Estimates, from a fitted model

# ML-estimated energy gap [electron-volts]; ML-estimated bulk modulus B [GPa]; ML-estimated Debye temperature [K]; ML-estimated coefficient of thermal expansion [ppm/K]; ML-estimated total thermal conductivity [W m⁻¹ K⁻¹]
sodium lanthanum lutetium selenide (Na<sub>2</sub>La<sub>3</sub>LuSe<sub>7</sub>): 2.17 44.7 215 15.5 0.92
Al<sub>0.046</sub>Ge<sub>0.9355</sub>Zn<sub>0.0095</sub>Sb<sub>0.009</sub>: 0.65 67 324 8.9 5.7
CrAg0.92Tl0.08Se2: 0.59 61 183 11.1 0.57
Cs2Ti0.5Sn0.5I6: 1.03 10.5 101 37.7 0.294
Cs<sub>2</sub>S<sub>2</sub>SeSn: 2.65 15.4 133 25.6 0.55
Au0.075Cu0.425GePb1.75S4: 1.54 37.9 199 13.4 0.58
manganese lanthanum oxide (MnLaO<sub>2</sub>): 1.62 105 351 12.8 3.00
indium ruthenium oxide (In<sub>2</sub>Ru<sub>2</sub>O<sub>7</sub>): 0.62 215 489 6.4 5.6
KGaS<sub>2.88</sub>O<sub>0.12</sub>: 2.88 22.0 224 21.4 1.07
Gd2HfS5: 1.54 89 295 12.6 1.46
Ge<sub>0.05</sub>Te<sub>0.97</sub>Pb<sub>0.95</sub>S<sub>0.03</sub>: 0.32 40.9 169 20.5 1.52
Li<sub>0.97</sub>Sb<sub>3</sub>Cu<sub>0.03</sub>S<sub>2</sub>: 1.01 33.3 222 18.8 1.22
Ag₃DyCs₂Te₄: 1.55 25.3 143 22.5 0.392
Ba<sub>1.8</sub>Ca<sub>0.2</sub>Zn<sub>0.2</sub>B<sub>2</sub>S<sub>5.2</sub>: 3.42 34.5 250 15.2 1.03
Mg<sub>3</sub>Cu<sub>2</sub>SiSnO<sub>8</sub>: 2.93 136 525 7.9 2.48
Rb<sub>3</sub>Ca<sub>6</sub>Eu<sub>3</sub>As<sub>2</sub>Br<sub>15</sub>: 2.49 20.9 166 25.2 0.86
SmBa<sub>4</sub>B<sub>3</sub>O<sub>10</sub>: 5.31 75 330 11.6 1.45
CdZn4Te4S: 2.04 54 217 8.2 1.87
strontium manganese zinc phosphide (SrMn<sub>1.96</sub>Zn<sub>0.04</sub>P<sub>2</sub>): 0.81 57 333 14.7 3.68
HoBiP<sub>2</sub>O<sub>8</sub>: 4.45 95 392 8.3 2.11
KLi<sub>14</sub>Sb<sub>5</sub>S<sub>2</sub>O<sub>24</sub>: 5.09 64 473 20.0 1.88
SrIn2Ir4O4: 0.63 185 268 8.5 4.57
lithium gallium phosphide (Li<sub>3</sub>GaP<sub>2</sub>): 2.23 48.7 503 16.3 6.1
Si<sub>0.6</sub>Ge<sub>0.4</sub>O<sub>2</sub>: 7.09 44.2 480 9.9 7.2